Machine-learning estimates, not calculations

SiC (F-43m), Fe_Si with a neighbouring V_Si with charge -2, 3C | ML-estimated r2SCAN | migration enthalpy: 3.69 eV